Surrogate-model predictions

* gallium nitride (GaN), Cl in an interstitial position paired with a Ta atom occupying a Ga lattice site (Cl(i)–Ta(Ga)): ML-estimated HSE06 pairing energy for neutral defects (positive means attraction) 1.66 eV
* monoclinic ZrO2 (P21/c), Y on Zr's site next to a vacancy of Zr: ML-HSE06 pairing energy for Y(Zr)′ + V(Zr)× -> (Y(Zr)–V(Zr))′ (positive means attraction) 0.34 eV
* silicon (Si), Be–vacancy pair (VSi–BeSi): surrogate HSE06 pairing energy for E_F at the CBM (positive means attraction) 0.24 eV
* 3C-silicon carbide (F-43m, no. 216), Na in an interstitial position paired with N in an interstitial position (Na(i)–N(i)): ML-estimated HSE06 pairing energy for E_F at the CBM (positive means attraction) 1.39 eV
* wurtzite ZnO (P63mc), Si on Zn's site next to interstitial Li: ML-predicted HSE06 pairing energy for E_F at the VBM (positive means attraction) -1.03 eV
* m-hafnium oxide, W atom occupying a Hf lattice site paired with a Te atom occupying an O lattice site (WHf–TeO): ML-predicted HSE06 (remark: shallow levels aren't counted) (3-/4-) thermodynamic transition level above the valence band edge 5.66 eV
* Si3N4 (P63/m), vanadium migration by the interstitial mechanism, β-phase, charge +1: ML-estimated HSE06 migration barrier 0.62 eV
* Sc2O3 (Ia-3), N migration by the interstitial mechanism, bixbyite, charge -1: ML-r²SCAN migration barrier 1.51 eV
* α-alumina (R-3c, no. 167), Cl in an interstitial position paired with a Ca atom occupying an Al lattice site (Cl(i)–Ca(Al)): surrogate HSE06 pairing energy for Ca(Al)× + Cl(i)• -> (Ca(Al)–Cl(i))• (positive means attraction) 1.03 eV
* C (Fd-3m), Bi on C's site next to Mg on C's site: estimated HSE06 (remark: shallow levels aren't counted) acceptor ionization energy (0/1-) 3.23 eV
* cubic Y2O3 (Ia-3), Ga on Y's site next to a vacancy of O: ML-estimated HSE06 (remark: shallow levels aren't counted) (1+/0) thermodynamic transition level above the valence band edge 3.82 eV
* aluminum nitride (AlN), N self-interstitial paired with a Fe atom occupying an Al lattice site (N(i)–Fe(Al)): ML-predicted HSE06 pairing energy for Fe(Al)× + N(i)• -> (Fe(Al)–N(i))• (positive means attraction) 0.63 eV
* ordered Hf0.5Zr0.5O2 (Pc, no. 7), Zr-site vacancy paired with an Y atom occupying a Zr lattice site (VZr–YZr), alloy in an ordered configuration: ML-estimated HSE06 (remark: shallow levels aren't counted) (1-/2-) thermodynamic transition level above the valence band edge 1.81 eV
* bixbyite In2O3 (Ia-3), Br on O's site next to interstitial Be: surrogate HSE06 pairing energy for E_F at midgap (positive means attraction) -0.67 eV
* zinc selenide (ZnSe), Ti atom occupying a Zn lattice site paired with an Al atom occupying a Zn lattice site (TiZn–AlZn): ML-estimated HSE06 pairing energy for Al(Zn)• + Ti(Zn)• -> (Al(Zn)–Ti(Zn))•• (positive means attraction) -0.26 eV